Neural-network predictions for possibly hypothetical materials

| formula | symmetry | method | Im ε_inter at ħω = 0.5 eV |
|---|---|---|---|
| SnRhRuB2 | I-4m2 | ML-r2SCAN | 22.4 |
| SrMo2(PO4)3 | R-3m | ML-r2SCAN | 1.97 |
| ZnCoFeSr2 | I-4m2 | ML-r2SCAN | 38.9 |
| ScHfPt2 | Cmcm | ML-r2SCAN | 53 |
| Y7SnSi2N2 | Cmmm | ML-r2SCAN | 28.0 |
| Ti2MoMn3 | P4/mmm | ML-r2SCAN | 39.0 |
| Mg4Ga6Ni15Sn5 | Immm | ML-r2SCAN | 88 |
| O3Rh12Au | P4/mmm | ML-r2SCAN | 152 |
| AlNi6Ge | P-31m | ML-r2SCAN | 64 |
| AgI6S13 | C2/m | ML-r2SCAN+U | 2.22 |
| SrPd3Ga4 | P4/mmm | ML-r2SCAN | 79 |
| BaCaHfGa2Ag | Imm2 | ML-r2SCAN | 29.3 |
| Mn3Ta2Se8 | Pmma | ML-r2SCAN | 9.2 |
| ZrTi2Co | P4_2 | ML-r2SCAN | 83 |
| LaCoZn2 | P2_1/m | ML-r2SCAN | 62 |
| AcIr2Zn4 | P4_2/mnm | ML-r2SCAN | 44.0 |
| Hf2OPtCu2Al2 | P-4m2 | ML-r2SCAN | 15.6 |
| LuPdBa | Pnma | ML-r2SCAN | 50 |
| DyRhHf | Pmm2 | ML-r2SCAN | 62 |
| Co4SbTe7 | P3m1 | ML-r2SCAN+rVV10 | 41.9 |
| BaSiN | Pbam | ML-r2SCAN+rVV10 | 5.6 |
| Sn5LaS6 | C2/m | ML-r2SCAN+rVV10 | 11.2 |
| BaTaRuAs2 | I-4m2 | ML-r2SCAN | 22.9 |
| Tm3Mn4Co8Te6 | Pnma | ML-r2SCAN | 21.8 |
| TiNi6Al | P4/mmm | ML-r2SCAN | 22.7 |
| Ni2Pd4AlSi5 | Pmc21 | ML-r2SCAN | 37.8 |
| ZnNbReCu | P4mm | ML-r2SCAN | 30.1 |
| YAu4Zn6 | P-6m2 | ML-r2SCAN | 127 |
| NaSrFeReGe2Pt4 | I-4m2 | ML-r2SCAN | 34.6 |
| Ag2Pd3O8 | C2/m | ML-r2SCAN | 16.4 |
| CsCa16La6Pd3 | Cmmm | ML-r2SCAN | 70 |
| O5GeAl4 | I4/mmm | ML-r2SCAN | 3.65 |